Q: What does ML-r2SCAN+U give for rhombohedral ZnMn2TeO6 in #146?
A: The hole mass is 3.8 m_e.

Task: estimate the ML-DFT (r2SCAN) result for orthorhombic BaSrTe2O7 in #49.
Answer: hole mass 2.05 m_e

Q: What does ML-r2SCAN+rVV10 give for orthorhombic Sr3PbS4 in #47?
A: The hole mass is 0.43 m_e.

Q: What does ML-DFT (r2SCAN) give for triclinic AcMnZn2In2SbO6 in #1?
A: The hole mass is 1.69 m_e.

Q: What does ML-DFT (r2SCAN) give for triclinic Cs11Sb3O13 in #1?
A: The hole mass is 21.2 m_e.

Task: estimate the ML-r2SCAN+rVV10 result for orthorhombic Tl2PdI2Cl2 in #25.
Answer: hole mass 0.60 m_e

Q: What does ML-DFT (r2SCAN) give for tetragonal FrBaNO4 in #107?
A: The hole mass is 4.1 m_e.

Q: What does ML-r2SCAN+U give for orthorhombic GeB2Sb2WO13 in #63?
A: The hole mass is 2.35 m_e.